Li6Ta3Si2S7 (C2) / ML-r2SCAN meta-GGA / shear modulus 43.5 GPa
orthorhombic Li₂OGa₃ (No. 62) / ML-r2SCAN meta-GGA / shear modulus 36.7 GPa
triclinic ReNb₅O₂₈S₄ (No. 1) / ML-r2SCAN+rVV10 / shear modulus 35.1 GPa
tetragonal ordered Cs₀.₅Rb₁.₅MgO₂ (No. 81) / ML-r2SCAN+rVV10 / shear modulus 18.0 GPa